Estimates for ideal, clean interfaces

{"formula": "rhombohedral nickel bromide (0001)/cubic tin telluride (100) interface", "xc": "ML-r2SCAN+rVV10", "work of interfacial separation [J/m2]": 0.3}
{"formula": "orthorhombic LaRh (010)/hexagonal zirconium (0001) interface", "xc": "ML-r2SCAN+rVV10", "work of interfacial separation [J/m2]": 2.6}
{"formula": "hexagonal titanium monoselenide (10-10)/orthorhombic CaTi2O4 (021) interface", "xc": "ML-r2SCAN+rVV10", "work of interfacial separation [J/m2]": 1.7}
{"formula": "fcc aluminum (111)/layered lithium niobite (0001) interface", "xc": "ML-r2SCAN+rVV10", "remark": "this method failed a lab check: work of separation", "work of interfacial separation [J/m2]": 0.7}
{"formula": "cubic yttrium phosphide (100)/monoclinic CuAl (001) interface", "xc": "ML-r2SCAN+rVV10", "work of interfacial separation [J/m2]": 1.8}
{"formula": "fcc gold (110)/tetragonal strontium molybdate (101) interface", "xc": "ML-r2SCAN+rVV10", "remark": "this method failed a lab check: work of separation", "work of interfacial separation [J/m2]": 0.6}
{"formula": "rutile iridium oxide (100)/hexagonal niobium diboride (10-11) interface", "xc": "ML-r2SCAN+rVV10", "work of interfacial separation [J/m2]": 3.7}
{"formula": "CsCl-type NdZn (110)/orthorhombic Ge2ON2 (100) interface", "xc": "ML-r2SCAN+rVV10", "remark": "this method failed a lab check: work of separation", "work of interfacial separation [J/m2]": 3.1}
{"formula": "Pnnm CaBr2(010) on R-3m LaCuO2(11-20)", "xc": "ML-r2SCAN+rVV10", "work of interfacial separation [J/m2]": 0.6}
{"formula": "cubic lanthanum nitride (100)/cubic zinc gallate (100) interface", "xc": "ML-r2SCAN+rVV10", "work of interfacial separation [J/m2]": 1.7}
{"formula": "C49 zirconium disilicide (021)/cubic calcium (110) interface", "xc": "ML-r2SCAN+rVV10", "work of interfacial separation [J/m2]": 2}
{"formula": "R-3m Sr2NBr(10-14) on P4mm PbTiO3(100)", "xc": "ML-r2SCAN+rVV10", "work of interfacial separation [J/m2]": 2.7}